Machine-learned estimates follow: all values approximate what the named method would give, and none is a calculation or measurement. Some random noise has been added.

ML-estimated HSE06 | Cr at an interstitial site bound to a vacancy with three Zn on neighbouring lattice sites in Ge | attachment energy (one extra neutral interstitial joining a neutral cluster, positive if bound) | about 1.7 eV
In this work, the pair binding strength (energy by which the neutral pair lies below its separate neutral constituents) for Zr substituting for Ge and the Cu-on-Si substitution on neighbouring sites in SiGe (F-43m) at the ML-estimated HSE06 level is 1.9 eV.
The neutral-interstitial binding energy for the vacancy-centred SV cluster in germanium with an extra Al atom between lattice sites attached, according to ML-estimated HSE06, is 4.8 eV.
The short answer is that the ML-estimated HSE06 total association energy (energy released when the vacancy and all dopants come together, all species neutral) for the SbSe3V cluster in germanium is 8.2 eV.
The ML-estimated HSE06 functional places the trap binding energy (last interstitial only, all species neutral, positive if trapped) for vanadium at an interstitial site bound to a cluster of four In substituted next to a vacancy in germanium at about 1.68 eV.
